Approximate values from a learned model for possibly hypothetical materials

[ML-DFT-r2SCAN] Li2MgSc4GeS10 in P63/mmc: isotopically pure average lattice thermal conductivity at 300 K (r2SCAN, BTE) = 3.7 W/m·K
[ML-DD-r2SCANH] Mg₂InTaN₄ in I4̄2m, #121: estimated band-gap energy = 3.85 eV
[ML-r2SCAN+rVV10 with HSE06 band edges] RuAl(110) in contact with orthorhombic perovskite-structured NaTaO₃(120): n-type Schottky barrier = 0.32 eV
[ML-r2SCAN+rVV10] TiO₂(100) (P4₂/mnm)/K₂Te(111) (Fm3̄m) junction (remark: this method failed a lab check): ideal work of separation = 0.38 J m⁻²
[ML-DFT-r2SCAN] palladium diphosphide (PdP₂) in Pna2₁, #33 (remark: without LO-TO splitting): highest phonon wavenumber at q = 0 (without LO–TO splitting) = 486 1/cm
[ML-DFT-HSE06] HfTi₇S₁₆(101̄0) surface in P6₃/mmc, #194, from the bulk band edges: ionization potential (IP) = 6.22 eV
[ML-DFT-r2SCAN] V₂BiIrO₈ in P1̄, #2, absolute temperature 300 K: k_L (no isotope scattering) = 2.86 W/m·K
[ML-r2SCAN with HSE06 band edges] Y/ZnO(0001̄) metal-semiconductor junction (remark: this method failed a lab check): n-type Schottky barrier = -0.06 eV
[ML-r2SCAN+rVV10] Li(110) in contact with lithiophosphate-structured Li₃PO₄(010) (remark: this method failed a lab check): ideal work of separation = 0.51 J m⁻²
[ML-r2SCAN+U] Bi5GaFe4O15 in P1: bulk modulus K = 86 GPa
[ML-DFT-r2SCAN] Fe₇₃P₂₀La₇ metallic glass (remark: a learned potential made the glass; the modulus is about 15% above a fully relaxed glass's): elastic modulus (E) = 119 GPa
[ML-DFT-r2SCAN] Sc₂RhSbS₅(211) surface in Ima2, #46, from the bulk band edges: ionization potential (IP) = 5.35 eV
[ML-DFT-r2SCAN] crystalline Tl3Sc on amorphous Al2O3 (remark: a learned potential made the glass; this method failed a lab check): Φ_m,eff = 3.60 eV
[ML-DFT-HSE06] cesium hexabromotantalate(V) (CsTaBr₆) in C2/c, #15: estimated band-gap energy = 2.93 eV
[an ML model of a learned potential] a-Si₂₅Sb₁₆S₅₉: density ρ = 2.37 g/cm³
[ML-HSE06 with spin–orbit coupling] MgS0.375Te0.625/AlSb on Zn0.1875Cd0.8125Te(001) (remark: this method failed a lab check): conduction band offset ΔE_c (positive if lower in the first layer) = -0.02 eV